1. non-crystalline 33.1Ta2O5-46.5SiO2-7.7Al2O3-12.7ZrO2 (mol%): ML-r2SCAN+rVV10 (remark: a learned potential made the glass) formation energy -3.06 eV/atom
2. a-Fe42Li30Co11Si17: ML-r²SCAN (remark: a learned potential made the glass) formation energy -0.04 eV/atom
3. non-crystalline Sb49Ge10O19Te22: ML-r2SCAN+rVV10 (remark: a learned potential made the glass) formation energy -0.23 eV/atom
4. amorphous Si73Sr27 oxynitride with 52% N: ML-r2SCAN+rVV10 (remark: a learned potential made the glass) formation energy -2.07 eV/atom
5. amorphous Bi oxynitride with 33% N: ML-r2SCAN+rVV10 (remark: a learned potential made the glass) formation energy -0.84 eV/atom
6. non-crystalline 34.2In2O3-41.6TiO2-24.2ZnO (mol%): ML-r2SCAN+rVV10 (remark: a learned potential made the glass) formation energy -2.30 eV/atom
7. non-crystalline 74.2SiO2-25.8Y2O3 (mol%): ML-r2SCAN+rVV10 (remark: a learned potential made the glass) formation energy -3.34 eV/atom
8. non-crystalline 51GeO2-31ZnO-18ZrO2 (mol%): ML-r2SCAN+rVV10 (remark: a learned potential made the glass) formation energy -2.07 eV/atom
9. non-crystalline B21Ga69S10: ML-r2SCAN+rVV10 (remark: a learned potential made the glass) formation energy 0.07 eV/atom
10. non-crystalline 41ZrO2-35TiO2-24SiO2 (mol%): ML-r2SCAN+rVV10 (remark: a learned potential made the glass) formation energy -3.35 eV/atom
11. amorphous Zr44Zn33Co23 oxynitride with 27% N: ML-r2SCAN+rVV10 (remark: a learned potential made the glass) formation energy -2.23 eV/atom
12. amorphous B37Al24Fe23Sc16 oxynitride with 16% N: ML-r2SCAN+rVV10 (remark: a learned potential made the glass) formation energy -2.52 eV/atom